Estimated by a model fitted to DFT

crystal & symmetry & system & functional & remark & result \\
\hline
litharge-type SnO & - & Ag_int [+2] & estimated HSE06 & - & kinetic barrier to long-range diffusion 0.58 eV \\
diamond-cubic Ge & Fd-3m & vanadium interstitial defect next to a chlorine interstitial defect & ML-estimated HSE06 hybrid DFT & - & E_bind for Cl_i^{0} + vanadium_i^{0} -> (Cl_i-vanadium_i)^{0} (positive = bound) 1.14 eV \\
rock-salt MgO & - & Fe_Mg-Hf_Mg pair & ML-HSE06 & - & binding energy of the pair in charge state +1 0.57 eV \\
wurtzite GaN & - & P on the Ga site paired with a vacancy on the N site & estimated HSE06 & shallow levels aren't counted & +1/0 ionization level above the VBM 2.97 eV \\
alpha-quartz SiO2 & - & nearest-neighbor pair of a Cu_Si substitution and Ca replacing a Si atom & estimated HSE06 & - & binding energy (positive if they attract) (Ca_Si(-1) + Cu_Si(-1) → Ca_Si–Cu_Si(-2)) 1.16 eV \\
bixbyite In2O3 & - & interstitial N beside Mg in place of one In atom & ML-HSE06 & - & binding energy (positive if they attract) (Fermi level at the conduction band's bottom) 0.15 eV \\
zinc-blende ZnS & - & substitutional Ge on the Zn sublattice paired with Ni at a Zn site & ML-HSE06 & - & pair binding energy (Ge_Zn(+1) + Ni_Zn(0) → Ge_Zn–Ni_Zn(+1)) 0.5 eV \\
monoclinic ZrO2 & - & nearest-neighbour pair of Ga occupying one O site and Ga substituting for Zr & ML-estimated HSE06 & - & binding energy (positive if they attract) (Fermi level at mid-gap) 2.47 eV \\